At the ML-DFT (r2SCAN) level, La2AlWN5 (space group C2/m) shows a conduction-band polaron binding energy of 99 meV. According to ML-DFT (r2SCAN), Ba1 K1 O4 V1 (space group Pnma) has a conduction-band polaron binding energy of 333 meV. According to ML-DFT (r2SCAN), H4 Mg19 Rh1 Si2 Sn6 (space group Cmc21) has a conduction-band polaron binding energy of 20 meV. At the ML-r2SCAN+rVV10 and r2SCAN level, Zn3BeTe4 (space group P-43m) shows a conduction-band polaron binding energy of 10 meV. According to ML-DFT (r2SCAN), Ba2 Mg1 O6 Se1 (space group Fm-3m) has a conduction-band polaron binding energy of 112 meV. According to ML-DFT (r2SCAN), Cu1 S2 Se1 Sr1 Y1 (space group Cmcm) has a conduction-band polaron binding energy of 56 meV. At the ML-DFT (r2SCAN) level, Be1 La2 O4 (space group P21/c) shows a conduction-band polaron binding energy of 296 meV. At the ML-DFT (r2SCAN) level, O12 Te1 Tl6 (space group R-3) shows a conduction-band polaron binding energy of 36 meV. According to ML-DFT (r2SCAN), Ba4CaZr5O15 (space group Cmmm) has a conduction-band polaron binding energy of 178 meV. At the ML-DFT (r2SCAN) level, Ge1 Se4 Si1 (space group I-4) shows a conduction-band polaron binding energy of 21 meV. At the ML-r2SCAN+rVV10 and r2SCAN level, RbTlB3SbS10 (space group Amm2) shows a conduction-band polaron binding energy of 57 meV. At the ML-DFT (r2SCAN) level, K3GaF6 (space group Immm) shows a conduction-band polaron binding energy of 212 meV. According to ML-DFT (r2SCAN), As4 Be1 Si2 Zn1 (space group I-4) has a conduction-band polaron binding energy of 5 meV. According to ML-DFT (r2SCAN), Bi1 Ca2 Lu1 O6 (space group P21/c) has a conduction-band polaron binding energy of 133 meV. At the ML-DFT (r2SCAN) level, I1 Na3 Se1 (space group I4/mmm) shows a conduction-band polaron binding energy of 44 meV. According to ML-r2SCAN+rVV10 and r2SCAN, Al5 Co1 Te8 (space group P-42m) has a conduction-band polaron binding energy of 15 meV. According to ML-r2SCAN+rVV10 and r2SCAN, Na4 P2 Pd1 S8 (space group P-1) has a conduction-band polaron binding energy of 102 meV. According to ML-DFT (r2SCAN), B6 Ca6 Ga1 O18 Y1 (space group R3) has a conduction-band polaron binding energy of 184 meV. At the ML-DFT (r2SCAN) level, Cl2 Mg3 O2 (space group P21/c) shows a conduction-band polaron binding energy of 121 meV. At the ML-DFT (r2SCAN) level, Mg3 N4 Si1 Sr1 (space group I41/a) shows a conduction-band polaron binding energy of 83 meV. At the ML-r2SCAN+rVV10 and r2SCAN level, digallium tritelluride (space group Cc) shows a conduction-band polaron binding energy of 7 meV. According to ML-DFT (r2SCAN), Ac1 Ag1 Ba1 O3 (space group P21/m) has a conduction-band polaron binding energy of 120 meV. According to ML-DFT (r2SCAN), Ba1 O6 Pt1 Te1 (space group P312) has a conduction-band polaron binding energy of 169 meV. According to ML-r2SCAN+rVV10 and r2SCAN, C14H15N5O6 (space group Pc) has a conduction-band polaron binding energy of 159 meV.